Estimated by a model fitted to DFT

Mg at a site normally held by Si in the first coordination shell of one Ag atom in place of a host Si atom in silicon was studied in surrogate HSE06 (remark: shallow levels aren't counted), where its 0/-1 thermodynamic level (from VBM) equals 0.57 eV. Within surrogate HSE06, Cl on P's site next to interstitial F in zinc-blende InP is found to have a binding energy for E_F pinned at the conduction band's bottom of 0.66 eV. Substitutional Nb on the Hf sublattice next to a Li atom at an interstitial site in monoclinic HfO2 in P21/c was studied in ML-estimated HSE06 (remark: shallow levels aren't counted), where its charge transition level (-1/-2) below the conduction band minimum equals 0.03 eV. A single Be interstitial immediately neighbouring a single Bi atom replacing C in 4H-SiC was studied in surrogate HSE06 (remark: shallow levels aren't counted), where its +1/-1 charge-state transition energy above the VBM equals 2.72 eV.